Estimated by a model fitted to DFT

ML-predicted HSE06 gives the Mo_Al-N_i complex in wurtzite AlN (P63mc) a binding energy associated with Mo_Al(+1) + N_i(-1) → Mo_Al–N_i(0) of 2.3 eV. estimated HSE06 gives a vacancy of O next to interstitial Ni in rutile TiO2 (P42/mnm) a binding energy of the neutral pair of 0.58 eV.